Every entry in this file is a machine-learned estimate of what the listed functional would return, not a calculated or measured result. Some random noise has been added.

Note that the ML-estimated r2SCAN interfacial segregation energy for substitutional Se at the interface of Si(111) with an overlayer of Nb3In (remark: an idealized interface) is -2.2 eV.
As for substitutional P on the Ge site in the interfacial region of Mo3Ge (A15)/Ge(111) (remark: an idealized interface), the dopant segregation energy with ML-estimated r2SCAN comes out at -2.2 eV.
For reference, the ML-estimated HSE06 pair dissociation energy (energy needed to split the neutral pair into isolated neutral defects) for the Be_Al substitutional defect and an extra Cl atom between lattice sites side by side in α-Al2O3 is 4.0 eV.
For interstitial W held at the N2V complex in germanium (remark: all defects neutral), the stepwise interstitial binding energy expected from ML-estimated HSE06 is 4.9 eV.
With ML-estimated HSE06, the binding energy of the added interstitial for the O interstitial attached to the Bi2V complex in germanium (remark: all defects neutral) is 1.9 eV.
The work of adhesion (energy per area to part the interface into relaxed surfaces, leaving the impurity where the energy is lower) that ML-estimated r2SCAN+rVV10 assigns to the Al(001)-on-Ti-ended aluminium diboride-type TiB2(0001) interface carrying Cl at an areal density of 6.3 nm^-2 (remark: this method has passed no lab check, and failed one on pairs that react) is about 0.8 J/m2.
The pairing energy (isolated neutral defects minus neutral pair, positive if bound) for germanium with an extra Hf atom between lattice sites sitting right next to Cr on the Ge sublattice, according to ML-estimated HSE06, is 2.2 eV.
With exchange and correlation described by ML-estimated r2SCAN+rVV10, the relaxed film-substrate work of separation for the interface between RuAl(110) and CrB-type TaB(111) containing B impurities at 6.9e14 cm⁻² (remark: this method has passed no lab check, and failed one on pairs that react) is 4.68 J/m².
In this work, the interface segregation energy (lowest-energy interface site minus semiconductor bulk site) for interstitial Fe at the buried interface of HfGe-covered Si(111) (remark: an idealized interface) at the ML-estimated r2SCAN level is -2.44 eV.
ML-estimated r2SCAN+rVV10 puts the interfacial work of separation for the Nb(110)/Ru-ended caesium chloride-type RuSi(111) interface with 1.4e15 atoms/cm² of Mg (remark: this method has passed no lab check, and failed one on pairs that react) at about 2.8 J/m2.
If you need the relaxed film-substrate work of separation for the Mg(0001)/LiF(110) (rock salt structure) interface with O at 1 monolayer coverage (remark: this method failed a lab check: a work of adhesion's change between two substrates), ML-estimated r2SCAN+rVV10 gives about 1.2 J/m².
For the pairwise binding energy of the first-neighbour pair formed by the Mn_Hf substitutional defect and one Li atom in an interstitial position in monoclinic HfO2 (remark: all defects neutral), ML-estimated HSE06 yields 5.4 eV.
We consider Zr at a site normally held by Si as a nearest neighbour of a single Ti atom replacing Si in Si, for which the ML-estimated HSE06 neutral-state binding energy is 2.5 eV.
With exchange and correlation described by ML-estimated HSE06, the binding energy (separated minus paired, all defects neutral) for the Hf adatom and the Li-on-Mo substitution side by side in monolayer MoSe2 is about 5.4 eV.
With exchange and correlation described by ML-estimated HSE06, the binding energy (separated minus paired, all defects neutral) for Mn at an interstitial site and Zr occupying one Ge site side by side in germanium is 2.0 eV.
For Cr(110)/Na2O(111) (antifluorite structure) with 1/2 ML of O between film and substrate (remark: not checked against measurements), the work of separation after relaxation expected from ML-estimated r2SCAN is 0.3 J/m².
